# Learned estimates of DFT results for materials that may not exist (not first-principles results)

According to ML-r²SCAN, monoclinic In₇Cs₂Sb (Pc) has a colour CIELAB (L*) of 81.4.